# ML estimates for materials that may not exist (not first-principles results)

Compound & Symmetry & Functional & Highest plasma frequency [eV] \\
\hline
YbScB4 & Cmmm & ML-DFT (r2SCAN) & 3.56 \\